Approximate values from a learned model for known or invented materials (not first-principles results):

ML-r2SCAN+D3 run on melt-quenched amorphous S-As-Ge (15 at.% As and 9 at.% Ge, balance S) (remark: a learned potential made the glass) finished: formation energy = -0.07 eV atom⁻¹